| Formula | Symmetry | Case | Theory | Result |
|---|---|---|---|---|
| Ni6 Ru1 W1 | P-6m2, #187 | - | ML-DFT-r2SCAN | sunlight absorbed by an opaque piece 32.9 % |
| Cu2 Si1 Y2 | P4/mbm, #127 | - | ML-DFT-r2SCAN | formation energy with spin-orbit coupling -0.42 eV/atom |
| Ba2 Mg1 Ru4 Sb3 | P-6m2, #187 | - | ML-DFT-r2SCAN | interband ε2 (5 eV) 6.78 |
| TaCoGe | P63/mmc | - | ML-DFT-r2SCAN | mean phonon frequency 185 cm-1 |
| Cl1 N3 Np4 O20 | Pna2<sub>1</sub>, #33 | - | ML-r²SCAN shifted to the HSE06 gap | refractive index at 589 nm (along c) 1.83 |
| Ba1 F1 Mn1 Sb1 | P4/nmm, #129 | (1 0 1) face | ML-DFT-r2SCAN | tensile surface stress averaged over directions 0.09 N/m |
| P1 Se4 Y1 | P-1, #2 | - | ML-DFT-HSE06 | estimated band gap with spin-orbit coupling 1.96 eV |
| Cu2 F8 Na1 Tl3 | P-3m1, #164 | - | ML-r²SCAN shifted to the HSE06 gap | direct absorption at 589 nm 0.0 per μm |
| Ge1 Mg14 O47 Pt7 Ru9 | P4mm, #99 | - | ML-DFT-r2SCAN | zero point energy 72.8 meV/atom |
| Ba1 Mn2 O7 Ti2 | P-1, #2 | - | ML-r²SCAN + SOC | conduction spin splitting coefficient α 0.0001 eV Å |
| Ag7 Ge1 Rh8 Ta1 Tl7 | P-42m, #111 | - | ML-DFT-r2SCAN | daylight through a 10 nm film 24.6 % |
| As3 Ba2 Ni1 Pd4 | P-4m2, #115 | - | ML-DFT-r2SCAN | density 7.96 g/cm³ |
| In2 Sc1 Y1 | P4/mmm, #123 | - | ML-DFT-r2SCAN | unscreened plasma energy of free electrons 3.94 eV |
| Al6 Cu5 V1 | P4<sub>3</sub>32, #212 | - | ML-DFT-r2SCAN | net moment 0.000 μB/atom |
| Ba1 Fe3 P3 | Pm-3n, #223 | - | ML-DFT-r2SCAN | absorption of a small sphere in water (700 to 1350 nm) 6.20 μm²/μm³ |
| Ga3 Pd2 Rh1 | P4/mmm, #123 | - | ML-DFT-r2SCAN | elastic constant (C12) 152 GPa |